{"compound": "SnCu6Ge", "space_group": "P4/mmm, No. 123", "method": "ML-r²SCAN", "formation energy [eV/atom]": 0.03}
{"compound": "RhK3Br6", "space_group": "C2, No. 5", "system": "(10-1) facet", "method": "ML-RPBE", "RPBE ΔE_ads(*N) [eV]": 2.54}
{"compound": "CuY8Te7", "space_group": "Fm-3m, No. 225", "method": "ML-r²SCAN", "formation energy [eV/atom]": -1.38}
{"compound": "V2Sb2Te5PtW", "space_group": "Imm2, No. 44", "system": "Va_{W}⁰, W-rich", "method": "ML-r²SCAN", "E_form [eV]": 1.49}